Rough figures, taken from calculations and perturbed at random

hexagonal gallium nitride, B$_{\mathrm{Ga}}$–N$_{\mathrm{i}}$ complex
functional: approximate HSE
complex binding energy ((B$_{\mathrm{Ga}}$-N$_{\mathrm{i}}$) (q = -1) from B$_{\mathrm{Ga}}$ (q = 0) + N$_{\mathrm{i}}$ (q = -1), energy released on pairing): 1.07 eV

rhombohedral lanthanum aluminate in R$\bar{3}$c, diffusion of interstitial Ti, q = +4
functional: approximate r²SCAN
remark: In r2SCAN a form with the displaced host atom further from the guest, or the host further rearranged, lies up to 0.3 eV below the lowest compact form
3D migration barrier: 2.39 eV